# Output of a DFT surrogate for known or invented materials

We ran ML-r2SCAN+rVV10 on Sc (0001) in contact with rutile-type SiO₂ (110) (remark: this method failed a lab check) and found that its W_sep is 2.5 J/m².
When V (110) in contact with B-terminated Ta₂B (001) is calculated with ML-r2SCAN+rVV10 (remark: this method failed a lab check), the W_sep is 5.6 J/m².
We ran ML-r2SCAN+rVV10 on Sr (111) in contact with InTaO₄ (010) (remark: this method failed a lab check) and found that its W_sep is 2.1 J/m².
When Sr (111) in contact with C54-type TiSi₂ (010) is calculated with ML-r2SCAN+rVV10 (remark: this method failed a lab check), the W_sep is 1.8 J/m².